# Machine-learning estimates for possibly hypothetical materials

Cs2ZnH4 (space group I4/mmm), H vacancy by ML-r2SCAN with HSE06 band edges (remark: further charges may be stable) -> E_CBM - E(-1/0) 0.65 eV
amorphous Al-Sn-Si-O (cation ratio Al:Sn:Si = 55:34:11) by ML-r2SCAN+rVV10 (remark: a learned potential made the glass) -> avg. CN of cations 5.01
orthorhombic VMoC (space group Pna21) by ML-r²SCAN -> absorptive part of the interband relative permittivity at 0.5 eV 63
hexagonal YSiB (space group P63/mmc) by ML-r²SCAN -> total magnetic moment per atom 0.000 μB/atom
tetragonal Hf4Al5 (space group I4/mmm) by ML-r²SCAN -> elastic modulus c66 65.5 GPa
monoclinic HfNiGa2 (space group P21/m) by ML-r²SCAN -> volume 15.0 Å^3/atom
triclinic NiSnOSe (space group P-1) by ML-HSE06 -> predicted SOC-corrected band gap 1.11 eV
rhombohedral MoSi2P4 (space group R3m), at 300 K by ML-r2SCAN+rVV10 -> heat-capacity-weighted anharmonic phonon linewidth as a percentage of frequency 0.21
monoclinic K2Zn3(SeO3)4 (space group C2/c), at 300 K by ML-r²SCAN -> isochoric heat capacity per unit volume 2.02 MJ/(m³ K)
orthorhombic ZnFeO(BO3) (space group Pmc21), at 300 K by ML-r2SCAN+U -> phonon thermal conductivity (κ_ph) 5.3 W m-1 K-1
monoclinic P26H20CoN10S2 (space group C2/m) by ML-r2SCAN+rVV10 -> predicted minimum direct band gap 1.19 eV
tetragonal La2Rh4GeTa3 (space group P-4m2) by ML-r²SCAN -> rms electron group velocity at E_F 3.04 ×10⁵ m/s